Estimates from a network trained on simulations for materials that may not exist (not calculations).

Formula, Symmetry, Theory, ΔHf [eV atom⁻¹]
Pb₇SnTiMg₇, "P3m1, No. 156", ML-DFT-r2SCAN, -0.06
C₁₄H₈N₆O₂, "P2₁/c, No. 14", ML-r2SCAN+rVV10, 0.03
AlZn₂PN₄, "I-42m, No. 121", ML-DFT-HSE06, -0.72
Rh₂Ru₃Ga₆Mg₁₈, "P-62m, No. 189", ML-DFT-r2SCAN, -0.22
Cu₃CdSr₂Si₂O₁₀, "P3m1, No. 156", ML-r2SCANh, -2.20
Mo₃In₄TiSc₈C₄, "Cmm2, No. 35", ML-DFT-r2SCAN, -0.56
AsP, "C2/m, No. 12", ML-r2SCAN+rVV10, 0.05
GaInAg₂Te₂Se₂, "P1, No. 1", ML-DFT-r2SCAN, -0.43